Surrogate-model predictions

beta-Ga2O3 (C2/m), Se occupying one O site immediately neighbouring one Cu atom in an interstitial position by estimated HSE06 => binding energy (positive if they attract) (Se_O(0) + Cu_i(-1) → Se_O–Cu_i(-1)) 0.49 eV
zinc-blende InP (F-43m), nearest-neighbor pair of Si replacing an In atom and As replacing an In atom by ML-estimated HSE06 => charge-neutral pair binding energy 0.19 eV
InGaZnO4 (P2/m), one F atom in an interstitial position and W substituting for Ga side by side, an ordered alloy by estimated HSE06 => reaction energy gain for W_Ga(+2) + F_i(-1) → W_Ga–F_i(+1) 1.02 eV
anatase TiO2, Ga atom occupying an O site paired with an extra, interstitial N atom by ML-predicted HSE06 => charge-conserving binding energy for Ga_O(+3) + N_i(+1) → Ga_O–N_i(+4) 0.94 eV
silicon, O atom occupying a Si site beside N substituting for Si by surrogate HSE06 => fixed-charge binding energy (q = +1) 3 eV
monoclinic ZrO2 (P21/c), arsenic atom occupying an oxygen site paired with antimony on the zirconium site by ML-predicted HSE06 => association energy for As_O(-1) + Sb_Zr(+1) → As_O–Sb_Zr(0) 1.08 eV
rock-salt MgO, In on Mg's site next to Na on Mg's site by estimated HSE06 => energy lowering upon pairing, In_Mg(+1) + Na_Mg(-1) → In_Mg–Na_Mg(0) 0.38 eV
bixbyite In2O3, As on the O sublattice paired with the Al_In substitutional defect at nearest-neighbour distance by ML-estimated HSE06 => fixed-charge binding energy for Al_In(0) + As_O(-1) → Al_In–As_O(-1) 0.31 eV